Estimated by a model fitted to DFT

{"formula": "Si", "sg": "Fd-3m", "case": "migration of interstitial gallium, diamond-cubic, charge 0", "xc": "ML-r2SCAN", "migration barrier [eV]": 1.12}
{"formula": "HfO2", "sg": "P21/c", "case": "0 state of Pd in interstitial configuration, monoclinic", "xc": "ML-predicted HSE06", "hopping barrier for long-range diffusion [eV]": 2.33}
{"formula": "tetragonal ZrO2", "case": "interstitial Co atoms [0]", "xc": "ML-estimated r2SCAN", "kinetic barrier to long-range diffusion [eV]": 1.01}
{"formula": "SiC", "case": "As(C) diffusing via V(C) in the +1 charge state, 4H", "xc": "ML-predicted r2SCAN", "kinetic barrier to long-range diffusion [eV]": 5.13}
{"formula": "ZnSe", "sg": "F-43m", "case": "Te on the Se site paired with a Se vacancy carrying total charge +2, zinc-blende", "xc": "ML-estimated HSE06", "migration enthalpy [eV]": 1.84}
{"formula": "zinc-blende ZnS", "case": "Nb_Zn-V_Zn pair [-2]", "xc": "ML-HSE06", "migration barrier [eV]": 1.7}
{"formula": "CaF2", "case": "Ge interstitial carrying total charge -2, fluorite-type", "xc": "ML-estimated r2SCAN", "hopping barrier for long-range diffusion [eV]": 1.14}
{"formula": "BAs", "case": "Y_B with a neighbouring V_B [-3], zinc-blende", "xc": "surrogate r2SCAN", "migration barrier [eV]": 3.85}
{"formula": "InGaZnO4", "case": "Te on interstitial sites [+2], ordered crystalline", "xc": "ML-estimated r2SCAN", "energy barrier for diffusion (excluding formation) [eV]": 1.21}
{"formula": "wurtzite AlN", "case": "Mo_int carrying total charge +1", "xc": "ML-HSE06", "rate-limiting migration barrier [eV]": 2.03}
{"formula": "TiO2", "case": "Mo on interstitial sites, q = +4, rutile", "xc": "ML-estimated r2SCAN", "activation energy for migration [eV]": 1.61}
{"formula": "bixbyite Y2O3", "case": "Cu_int(+2)", "xc": "estimated r2SCAN", "rate-limiting migration barrier [eV]": 0.87}
{"formula": "indium phosphide (InP)", "case": "vanadium interstitial migration, neutral charge state", "xc": "surrogate hybrid DFT (HSE06)", "migration barrier [eV]": 1.06}
{"formula": "GaP", "sg": "F-43m", "case": "interstitial Mn carrying total charge +2, zinc-blende", "xc": "ML-predicted HSE06", "migration barrier [eV]": 0.9}
{"formula": "α-Al2O3", "case": "Co_i with charge +2", "xc": "estimated r2SCAN", "hopping barrier for long-range diffusion [eV]": 3.17}
{"formula": "SiGe, ordered as zinc blende (the real alloy is random)", "case": "-1 state of interstitial Cr", "xc": "estimated HSE06", "migration barrier [eV]": 0.79}